Values estimated by a neural network for real and hypothetical materials.

[ML-r2SCAN] HgS2 (Pa-3): vibrational free energy (50 K) = 29.2 meV/atom
[ML-r2SCAN] In2S2Zn3 (P2/m): vibrational free energy (50 K) = 24.3 meV/atom
[ML-r²SCAN+U] FeHg3O6Rh (R-3c): vibrational free energy (50 K) = 54.7 meV/atom
[ML-r2SCAN] Co5Si (Cm): vibrational free energy (50 K) = 41.3 meV/atom
[ML-r2SCAN] FeO3Se (Pnma): vibrational free energy (50 K) = 63.1 meV/atom
[ML-r²SCAN+rVV10] Sb3Th5 (P63/mcm): vibrational free energy (50 K) = 16.4 meV/atom
[ML-r²SCAN+rVV10] thallium arsenic selenide (R3m): vibrational free energy (50 K) = 13.0 meV/atom
[ML-r2SCAN] germanium monophosphide (P63mc): vibrational free energy (50 K) = 44.2 meV/atom